At the ML-DFT-r2SCAN level, Mg6V11TcRuO38(0 1 0) [Cm] (from the bulk band edges) shows an ionization potential of 6.14 eV. According to ML-r²SCAN+U, C16H16CuN4O8(1 0 -1) [P-1] (from the bulk band edges) has an ionization potential of 5.57 eV. According to ML-r²SCAN+U, the (010) surface of Hf2O3(TeO3) [P21/c] (from the bulk band edges) has an ionization potential of 6.79 eV. At the ML-DFT-r2SCAN level, the (010) surface of Cu3Ta2O8 [P-1] (from the bulk band edges) shows an ionization potential of 6.62 eV. At the ML-DFT-HSE06 level, KNa2Sn3Bi3(1 0 0) [I4/m] (from the bulk band edges) shows an ionization potential of 3.76 eV. At the ML-DFT-HSE06 level, the (010) surface of Ca3Sn2O7 [Cmc21] (from the bulk band edges) shows an ionization potential of 7.16 eV. At the ML-DFT-HSE06 level, the (10-2) surface of Na5Ta4In3S12O5 [P-1] (from the bulk band edges) shows an ionization potential of 6.38 eV. According to ML-DFT-HSE06, the (310) surface of BaCa2LaMnFeNb2O12 [Cc] (from the bulk band edges) has an ionization potential of 5.19 eV. According to ML-DFT-r2SCAN, Hf3N4(1 0 0) [I-43d] (from the bulk band edges) has an ionization potential of 3.63 eV. According to ML-DFT-HSE06, CaZrN2(1 0 0) [P4/nmm] (from the bulk band edges) has an ionization potential of 3.70 eV. According to ML-DFT-HSE06, the (001) surface of Pb(HF2)2 [Fddd] (from the bulk band edges) has an ionization potential of 8.72 eV. At the ML-DFT-r2SCAN level, the (010) surface of KPaS3 [Cc] (from the bulk band edges) shows an ionization potential of 5.55 eV.